Predictions of a model fitted to DFT for real and hypothetical materials.

ML-r2SCAN+rVV10 run on C6H3Li2N3O7 (C2/c) finished: effective mass of electrons = 7.1 m_0
ML-r²SCAN run on B3 C3 Ga1 Ti4 (#47) finished: bulk modulus K = 221 GPa
ML-r²SCAN run on Os in Pt at 650 K finished: segregation free energy at grain boundaries (ΔF_seg) = 0.01 eV
ML-GW (G0W0 from HSE06) run on Bi1 Ga2 P1 (#122) finished: estimated band gap E_g = 0.70 eV
ML-r²SCAN run on ZrRuIr (P-62m) finished: estimated band gap E_g = 0.00 eV
ML-r2SCAN with HSE06 band edges run on Be2Fe on AlGaN2(0001) (remark: this method failed a lab check) finished: n-type SBH = 1.01 eV
ML-r2SCAN+rVV10 run on P4 Se5 (#166) finished: ΔE_f = 0.07 eV per atom
ML-r2SCAN+rVV10 run on C20H14Cl2 (#14) finished: hole effective mass m_p* = 5.2 m_0
ML-r²SCAN run on C1 La1 N2 Zr2 (#164) finished: plasma frequency ω_p = 4.73 eV
ML-r²SCAN run on Zn3GeO4 (P212121) finished: electronic dielectric constant = 4.40
ML-r2SCAN+rVV10 on a learned potential's paths run on Cd1 S1 (#186), Cd vacancy (v_Cd) diffusion, ion charge: 2, path: the easiest finished: E_m = 0.82 eV
ML-r²SCAN run on Ag1 F6 K1 Te1 (#149) finished: effective mass of electrons = 1.49 m_0
ML-r²SCAN run on Na6Sc3Ti2Zn10Pb3 (C2), (101) surface finished: γ_surf = 0.74 J/m²
ML-r²SCAN run on TiRu deposited on Ge(111) finished: interfacial energy per unit area (γ_int) = 1.07 J/m²
ML-r²SCAN run on Cd7 F16 La1(311) surface (#225) finished: γ_surf = 0.44 J/m²
ML-HSE06 run on BeHgCd2S4 (I-42m) finished: electronic dielectric constant = 5.70
ML-r2SCAN+rVV10 run on Br2 Cl1 Cu1 K1 (#1) (remark: without LO-TO splitting) finished: ω_max(Γ) = 297 1/cm
ML-r²SCAN run on Ga1 Ta1 W2 (#225) finished: estimated band gap E_g = 0.00 eV
ML-HSE06 on a learned potential's paths run on La3Si2O8F (C2/c), F migration by the interstitial mechanism, charge: -1, path: the easiest finished: E_m = 0.32 eV
ML-r²SCAN run on Ca5 Ga2 O10 Ti1 (#5) finished: effective mass of electrons = 2.32 m_0
ML-DD-r2SCANH run on Cu2 I3 Rb1 (#62) finished: estimated band gap E_g = 4.11 eV
ML-r2SCAN+rVV10 run on F6 Ga1 Pb1 Tl1 (#149) finished: ΔE_f = -2.58 eV per atom
ML-r²SCAN run on K2Rb2Ta5Mo5W5N20 (Pmm2) finished: estimated band gap E_g = 0.00 eV
ML-r²SCAN run on Nb1 Ni6 Si1 (#25) finished: ΔE_f = -0.32 eV per atom